Formula & Space group & Method & Solar absorptance of an opaque sample [%] \\
\hline
orthorhombic IrPd$_{3}$ & Pmmn & ML-r2SCAN & 23 \\
tetragonal V$_{2}$Ga$_{2}$Sr & P4/mbm & ML-r2SCAN & 50 \\
orthorhombic MnRuIn & Cmcm & ML-r2SCAN & 46 \\
tetragonal Hf$_{2}$Pt$_{9}$Ga & P4/mmm & ML-r2SCAN & 44 \\
rhombohedral Zr$_{2}$BiAs & R$\bar{3}$m & ML-r2SCAN & 48 \\
rhombohedral Ag$_{3}$RhZn$_{8}$ & R3m & ML-r2SCAN & 34 \\
orthorhombic YLa$_{2}$RhPt$_{2}$Zn$_{3}$ & Amm2 & ML-r2SCAN & 40 \\
WIr2Al8 & Immm & ML-r2SCAN & 55 \\
tetragonal Ti$_{4}$Hf$_{3}$Au & P4/mmm & ML-r2SCAN & 39 \\
monoclinic ZrTi$_{2}$Ag & P2/m & ML-r2SCAN & 37 \\
Ca4IrTi12 & Im-3m & ML-r2SCAN & 43 \\
rhombohedral Sr$_{4}$Al$_{3}$ & R$\bar{3}$ & ML-r2SCAN & 44 \\